Task: estimate the ML-r²SCAN+U result for Nd<sub>2</sub>CoMnO<sub>6</sub> (space group P2<sub>1</sub>3, #198).
Answer: electron effective mass m* 2.16 m₀